Estimates for ideal, clean interfaces

compound; method; remark; result
Pm-3m Ba3SnO(110) on Fm-3m Au(111); ML-predicted r²SCAN+rVV10; -; separation work 1.3 J/m²
P3̄m1 Ta₂C (101̄0)/P2₁2₁2₁ BaGeO₃ (001) interface; ML-predicted r²SCAN+rVV10; this method failed a lab check: work of separation; separation work 1.5 J/m²
R3̄m LiPb (011̄2)/P6̄m2 MoP (0001) interface; ML-predicted r²SCAN+rVV10; -; separation work 2.5 J/m²
Pnma ZrGe(001) on Cmce CoGe2(110); ML-predicted r²SCAN+rVV10; -; separation work 2.6 J/m²
P63/mmc LiO(0001) on C2/c BiVO4(110); ML-predicted r²SCAN+rVV10; -; separation work 0.8 J/m²
Fd3̄m ZnAl₂S₄ (111)/P3₁21 BiPO₄ (0001) interface; ML-predicted r²SCAN+rVV10; -; separation work 1.5 J/m²
Fm3̄m BaSe (100)/F4̄3m InSb (110) interface; ML-predicted r²SCAN+rVV10; -; separation work 0.3 J/m²
Im3̄m Na (100)/Fm3̄m GeTe (111) interface; ML-predicted r²SCAN+rVV10; this method failed a lab check: work of separation; separation work 0.9 J/m²
P2₁/m Ir₄Si₅ (001)/Pm3̄m LaZn (110) interface; ML-predicted r²SCAN+rVV10; -; separation work 2.9 J/m²
I4/mmm Gd₂BiO₂ (001)/Pnma NiSi (001) interface; ML-predicted r²SCAN+rVV10; -; separation work 2.5 J/m²
Pm3̄m Ti₃AlC (110)/Pm3̄m NiAl (110) interface; ML-predicted r²SCAN+rVV10; -; separation work 4 J/m²
P3̄1m Ta₂N (0001)/I4̄2d CuInTe₂ (001) interface; ML-predicted r²SCAN+rVV10; this method failed a lab check: work of separation; separation work 2.6 J/m²
P2₁/m Ir₄Si₅ (001)/R3̄m PtCoO₂ (011̄2) interface; ML-predicted r²SCAN+rVV10; -; separation work 3 J/m²
Pm3̄m FeNi₃ (110)/P6₃/mmc Cr₂AlC (101̄0) interface; ML-predicted r²SCAN+rVV10; -; separation work 2.7 J/m²
Mo(110) on TiO2(101) (rutile structure); ML-predicted r²SCAN+rVV10; this method failed a lab check: a work of adhesion's change between two substrates; ideal work of separation (W_sep) 2.5 J/m²
P6₂22 TaGe₂ (101̄1)/R3̄m KYS₂ (0001) interface; ML-predicted r²SCAN+rVV10; this method failed a lab check: work of separation; separation work 0.4 J/m²
F4̄3m AlAs (100)/R3̄m Ba₂NF (101̄4) interface; ML-predicted r²SCAN+rVV10; -; separation work 1.7 J/m²
Pm3̄m SmRh (110)/I4/mcm Hf₂Si (211) interface; ML-predicted r²SCAN+rVV10; -; separation work 3.1 J/m²
La (001) on a Ni₂Si (101) (Co2Si structure) substrate; ML-predicted r²SCAN+rVV10; this method has passed no lab check, and failed one on pairs that react; ideal work of separation (W_sep) 3.2 J/m²
RuAl(110) on YPO4(100) (zircon structure); ML-predicted r²SCAN+rVV10; this method failed a lab check: a work of adhesion's change between two substrates; ideal work of separation (W_sep) 0.8 J/m²
Pm3̄m Ti₃InN (110)/Fm3̄m Pt (111) interface; ML-predicted r²SCAN+rVV10; -; separation work 5.7 J/m²
P6/mmm TiB2(10-12) on Fm-3m ErAs(100); ML-predicted r²SCAN+rVV10; -; separation work 2.1 J/m²
Fm-3m ThN(100) on R-3 SbI3(10-11); ML-predicted r²SCAN+rVV10; this method failed a lab check: work of separation; separation work 1.3 J/m²
Im3̄m Ta (110)/P4/mmm TiAl (001) interface; ML-predicted r²SCAN+rVV10; -; separation work 5.1 J/m²
P6₃/mmc BaNiO₃ (112̄0)/Pm3̄m Ca₃SnO (100) interface; ML-predicted r²SCAN+rVV10; -; separation work 1.7 J/m²
Fm3̄m HfO₂ (110)/R3̄ MgTiO₃ (011̄2) interface; ML-predicted r²SCAN+rVV10; -; separation work 2.3 J/m²
Pm-3m TiTc(100) on R-3m KPrS2(10-14); ML-predicted r²SCAN+rVV10; this method failed a lab check: work of separation; separation work 1.7 J/m²
Pm-3m ScPt(110) on P4/nmm LiOH(001); ML-predicted r²SCAN+rVV10; this method failed a lab check: work of separation; separation work 0.9 J/m²
Fdd2 PdF₄ (010)/P4/nmm AgLaOS (001) interface; ML-predicted r²SCAN+rVV10; -; separation work 1.7 J/m²
Fm3̄m TaN (100)/I4/mmm In (110) interface; ML-predicted r²SCAN+rVV10; -; separation work 1.2 J/m²
Im3̄m W (100)/R3̄ BiI₃ (0001) interface; ML-predicted r²SCAN+rVV10; this method failed a lab check: work of separation; separation work 1.4 J/m²
Cmcm SrSn (001)/P3̄m1 TiSe₂ (0001) interface; ML-predicted r²SCAN+rVV10; -; separation work 0.9 J/m²